Surrogate-model predictions

{"compound": "HfO2", "system": "Sr interstitial [+2], monoclinic", "method": "ML-estimated r2SCAN", "kinetic barrier to long-range diffusion [eV]": 2.45}